Surrogate-model predictions

crystal & symmetry & case & functional & remark & result \\
\hline
C & Fd3̄m & nearest-neighbor Kᵢ–B_C pair & ML-estimated HSE06 & - & binding energy of the complex (neutral pair from neutral constituents, positive = bound) 6.54 eV \\
Se1 Zn1 & - & diffusion of Zn-site Si via Zn vacancies, 2- charge state & ML-predicted r²SCAN & - & migration barrier 1.71 eV \\
wurtzite GaN & P63mc & O on N's site next to W on Ga's site & ML-HSE06 & shallow levels aren't counted & transition level ε(4+/3+) measured from the VBM 0.43 eV \\
HfO2 & Pca21 & Cd on Hf's site next to interstitial O & ML-predicted HSE06 & - & binding energy of the complex (Fermi energy at mid-gap, positive = bound) -0.16 eV \\